# Approximate values from a learned model for known or invented materials (not calculations)

Compound & Space group & Functional & Result \\
\hline
Ca6GaAg2 & P-62m & ML-r2SCAN meta-GGA & compression modulus 30 GPa \\
Ag2SrCl4 & P-42m & ML-r2SCAN+U+rVV10 & predicted electronic band gap 2.6 eV \\